Surrogate-model predictions

crystal & space group & case & method & migration barrier [eV] \\
\hline
SnO & P4/nmm & interstitial magnesium diffusion, tetragonal, charge +2 & surrogate HSE06 & 0.65 \\